According to ML-r2SCAN, V2CdCuNiO8 (P2_1/c) (temperature: 300) has a mean lattice thermal conductivity with one isotope of each element at 300 K by the Boltzmann equation in r2SCAN of 2.86 W/(m K). At the ML-r2SCAN+rVV10 level, SeS (P21/m) (at 300 K) shows an isotopically pure lattice thermal conductivity of 1.77 W/(m K). At the ML-r2SCAN level, KLi2Ba4Fe2H15 (P-3m1) (temperature: 300) shows a mean lattice thermal conductivity with one isotope of each element at 300 K by the Boltzmann equation in r2SCAN of 4.6 W/(m K). According to ML-r2SCAN, YLi2InO4 (P-3m1) (at 300 K) has an isotopically pure lattice thermal conductivity of 8.6 W/(m K). According to ML-r2SCAN, LiInHo4Se8 (F-43m) (at 300 kelvin) has an isotopically pure lattice thermal conductivity of 3.24 W/(m K). According to ML-r2SCAN+rVV10, Mg2Sc4Zn3Ga6Te8Se12 (P2_1/c) (at 300 kelvin) has an isotopically pure lattice thermal conductivity of 2.37 W/(m K). According to ML-r2SCAN, CsSbO3 (Fd-3m) (at 300 K) has an isotopically pure lattice thermal conductivity of 3.7 W/(m K). According to ML-r2SCAN, K12Sc3AlH24 (Cm) has a mean lattice thermal conductivity with one isotope of each element at 300 K by the Boltzmann equation in r2SCAN of 1.68 W/(m K). According to ML-r2SCAN+rVV10, AgPa3Se8 (R-3m) (at 300 kelvin) has an isotopically pure lattice thermal conductivity of 1.60 W/(m K). At the ML-r2SCAN level, Cu2ZnGeSeS3 (Pc) (temperature: 300) shows a mean lattice thermal conductivity with one isotope of each element at 300 K by the Boltzmann equation in r2SCAN of 7.0 W/(m K). According to ML-r2SCAN, Ge4SeS3O20 (R3c) has a mean lattice thermal conductivity with one isotope of each element at 300 K by the Boltzmann equation in r2SCAN of 1.89 W/(m K). According to ML-r2SCAN, CaCd3SiGe3As8 (P2_1/c) has a mean lattice thermal conductivity with one isotope of each element at 300 K by the Boltzmann equation in r2SCAN of 1.19 W/(m K). At the ML-r2SCAN level, Lu5Y5Pt8Cu2Sn2Sb8 (I-4) (temperature: 300) shows a mean lattice thermal conductivity with one isotope of each element at 300 K by the Boltzmann equation in r2SCAN of 2.88 W/(m K). At the ML-r2SCAN level, Sr7H12Cl2 (P-6) (at 300 kelvin) shows an isotopically pure lattice thermal conductivity of 5.5 W/(m K). According to ML-r2SCAN+U, YRuF6 (R-3) (at 300 K) has an isotopically pure lattice thermal conductivity of 3.13 W/(m K). According to ML-r2SCAN, ordered KSn0.25Si1.75As3 (C2/c) has a mean lattice thermal conductivity with one isotope of each element at 300 K by the Boltzmann equation in r2SCAN of 0.84 W/(m K). According to ML-r2SCAN, ZnCdHgS3 (Pbca) (at 300 kelvin) has an isotopically pure lattice thermal conductivity of 1.10 W/(m K). At the ML-r2SCAN level, CaB2O4 (P2_1/m) shows a mean lattice thermal conductivity with one isotope of each element at 300 K by the Boltzmann equation in r2SCAN of 12.6 W/(m K). At the ML-r2SCAN+rVV10 level, Rb3HgCl5 (I4/mcm) (at 300 kelvin) shows an isotopically pure lattice thermal conductivity of 0.38 W/(m K). According to ML-r2SCAN+U, Ba9VSn6O23 (P3) (at 300 kelvin) has an isotopically pure lattice thermal conductivity of 2.32 W/(m K). At the ML-r2SCAN level, Cr4SiS8 (F-43m) (at 300 kelvin) shows an isotopically pure lattice thermal conductivity of 14.7 W/(m K). According to ML-r2SCAN, Cs2LiNbO4 (Cmc2_1) (at 300 kelvin) has an isotopically pure lattice thermal conductivity of 0.81 W/(m K). According to ML-r2SCAN, Li3Mg2ZnAs3 (I-4m2) (at 300 kelvin) has an isotopically pure lattice thermal conductivity of 3.5 W/(m K). At the ML-r2SCAN level, Ba2Sr2GePb (Pnma) (temperature: 300) shows a mean lattice thermal conductivity with one isotope of each element at 300 K by the Boltzmann equation in r2SCAN of 0.64 W/(m K). According to ML-r2SCAN+rVV10, TlOF (P21/c) has a mean lattice thermal conductivity with one isotope of each element at 300 K by the Boltzmann equation in r2SCAN of 2.56 W/(m K). According to ML-r2SCAN+rVV10, K2TiSe3 (Cmc21) has a mean lattice thermal conductivity with one isotope of each element at 300 K by the Boltzmann equation in r2SCAN of 0.65 W/(m K). At the ML-r2SCAN+rVV10 level, SrSiAs2 (I-42d) (temperature: 300) shows a mean lattice thermal conductivity with one isotope of each element at 300 K by the Boltzmann equation in r2SCAN of 1.17 W/(m K). According to ML-r2SCAN+rVV10, Ag2Sn2SbP3 (C2) has a mean lattice thermal conductivity with one isotope of each element at 300 K by the Boltzmann equation in r2SCAN of 1.20 W/(m K). At the ML-r2SCAN level, Al2SiO5 (I4_1/amd) shows a mean lattice thermal conductivity with one isotope of each element at 300 K by the Boltzmann equation in r2SCAN of 18.8 W/(m K). At the ML-r2SCAN+U level, Li3Fe2(PO4)3 (P1) (at 300 kelvin) shows an isotopically pure lattice thermal conductivity of 3.3 W/(m K). At the ML-r2SCAN level, TiVCrAl (F-43m) (at 300 K) shows an isotopically pure lattice thermal conductivity of 30.6 W/(m K). According to ML-r2SCAN+U, In2NiPtO6 (R3) (at 300 K) has an isotopically pure lattice thermal conductivity of 13.8 W/(m K).